Rough figures, taken from calculations and perturbed at random

| Formula | Case | Functional | (+1/+3) charge transition level above the VBM [eV] |
|---|---|---|---|
| ferroelectric orthorhombic HfO2 | C substituting for O neighboring Zr substituting for Hf (C_O–Zr_Hf) | approximate DFT-HSE06 | 2.4 |